# Properties predicted by machine learning for real and hypothetical materials (not calculations)

[ML-r²SCAN+rVV10] MnAl2Te2SeS [P2_1/c, no. 14]: K/μ = 1.9
[ML-DFT (r2SCAN)] La4Sc3Zn [P2_12_12_1, no. 19]: K/μ = 1.8
[ML-DFT (r2SCAN)] LaRhPtSb2 [P3m1, no. 156]: K/μ = 3.5
[ML-r²SCAN+rVV10] Rh4SrSn12 [Im-3, no. 204]: K/μ = 3.6
[ML-r²SCAN+rVV10] Y6Sc3SiGe2S6 [Immm]: K/μ = 1.5
[ML-DFT (r2SCAN)] LaCr11Co14Pt2Rh [P3m1, no. 156]: K/μ = 2.1
[ML-r²SCAN+rVV10] Tl2GeAs2S6 [P-3, no. 147]: K/μ = 2.0
[ML-DFT (r2SCAN)] SnReO4 [Cmcm, no. 63]: K/μ = 1.9
[ML-r²SCAN+rVV10] Y3Sc3TiSe8 [Pm, no. 6]: K/μ = 1.7
[ML-r²SCAN+U] Cs2LiMnVF10 [Pc, no. 7]: K/μ = 2.2
[ML-DFT (r2SCAN)] Nd3GdScIn3O12 [P-1]: K/μ = 2.4
[ML-r²SCAN+rVV10] Sr2BiGaTe5 [Cmc2_1, no. 36]: K/μ = 1.9